According to ML-r2SCAN+rVV10, amorphous Se0.44S0.35Sb0.21 (remark: a learned potential made the glass) has a Young's modulus of 16 GPa.
According to ML-r2SCAN+rVV10 on a learned potential's paths, S vacancy hopping in monoclinic TiMo2S4 (space group C2/m, #12) (path: the easiest) has an activation energy for migration of 1.8 eV.
At the ML model of a dielectric-dependent hybrid + spin-orbit coupling level, the LaGaO3/LaAlxY1−xO3 (x = 0.5) heterojunction, strained to NaSbO3 (001) (remark: this method failed a lab check) shows a CBM of LaAl0.5Y0.5O3 relative to LaGaO3 of 1.0 eV.
According to ML-DFT (r2SCAN), monoclinic Ta9Co3Ni3Pt (space group Cm, #8) has a plasma frequency ω_p of 2.1 eV.